This document contains no calculations or measurements, only machine-learned estimates of what each named method would give. Some random noise has been added.

[ML-predicted DFT-HSE06] The binding energy (neutral defects, energy released on pairing) for Cd on Zn's site next to Mn on Zn's site in zinc-blende ZnS (F-43m) is 1.3 eV.
Entry for the FeGe/Ge(110) heterointerface hosting one Sn atom in place of a host Ge atom (remark: an idealized interface): ML-predicted DFT-r2SCAN segregation energy (final minus initial energy as the dopant leaves the semiconductor interior for the best interface site) = -0.19 eV.
Here the segregation energy for one Ga atom in place of a host Si atom at the plane of contact between Pb (fcc) and SiGe(110) (remark: an idealized interface) is given by ML-predicted DFT-r2SCAN as -0.4 eV.
ML-predicted DFT-HSE06 puts the E_b for neutral pair from neutral constituents (isolated defects minus complex) for Sr on Ti's site next to interstitial Ti in anatase TiO2 (I41/amd) at 4.8 eV.
Next is Se on the Si sublattice at the CoSi2/SiGe(001) interface (remark: an idealized interface), where ML-predicted DFT-r2SCAN puts the best-site segregation energy at -1.88 eV.
According to ML-predicted DFT-r2SCAN, the best-site segregation energy (interface minus semiconductor interior) for an interstitial Co atom at the interface that SiGe(001) forms with OsO2 (relaxed from COD 9007542) (remark: an idealized interface) equals -0.8 eV.
Using ML-predicted DFT-HSE06, we find that the binding energy of the complex (neutral defects, energy released on pairing) for Cl on S's site next to Se on S's site in 2H-WS2 (P63/mmc) is 0.4 eV.
Within ML-predicted DFT-HSE06, the binding energy (neutral pair from neutral constituents, > 0 is attractive) for a Ni–Sr defect pair (NiGe–SrGe) in germanium (Ge) comes to about 1.81 eV.
For the segregation energy (final minus initial energy as the dopant leaves the semiconductor interior for the best interface site) for an interface between ScIr and Si(110) containing the Sn-on-Si substitution (remark: an idealized interface), the ML-predicted DFT-r2SCAN value is -0.1 eV.
For the segregation energy (final minus initial energy as the dopant leaves the semiconductor interior for the best interface site) of one Se atom in place of a host Si atom at the buried interface of a-Al0.9Mg0.1O1.45-covered SiGe(001) (remark: an idealized interface; a learned potential made the glass), ML-predicted DFT-r2SCAN yields -1.5 eV.
As for the Al(111)/MoO2(010) (tugarinovite type) interface after the addition of a sheet density of 2.5e14 C atoms per cm² (remark: this method has passed no lab check, and failed one on pairs that react), the work of separation after relaxation with ML-predicted r2SCAN+rVV10 comes out at 2.60 J/m^2.
